Throughout this document, values are a machine-learned model's estimates of what the named functional would produce, not calculations or measurements. Some random noise has been added.

Turning to Au at an interstitial site as a nearest neighbour of substitutional Fe on the Ge site in SiGe, ordered as zinc blende (the real alloy is random), the estimated HSE06 pair binding energy (energy of the isolated neutral defects minus that of the neutral pair) amounts to about 1.41 eV.
Question: For a single Ba atom replacing Si and S on the Ge sublattice on neighbouring sites in SiGe, what is the binding energy (separated minus paired, all defects neutral) in estimated HSE06? Answer: 3.2 eV.
The entry for Au on the Si sublattice and an interstitial H atom in adjacent positions in the SiGe, ordered as zinc blende (the real alloy is random) lattice (remark: all defects neutral) records the estimated HSE06 defect-pair binding energy as 1.2 eV.
The attachment energy (one extra neutral interstitial joining a neutral cluster, positive if bound) for a single CV defect in silicon with the Nb_i defect attached, according to estimated HSE06, is about 4.0 eV.
